formula; space group; theory; hole mass [m_e]
trigonal B2TeO6; P321; ML-DFT-r2SCAN; 8.3
PtZrF6; C2/m; ML-DFT-r2SCAN; 14.2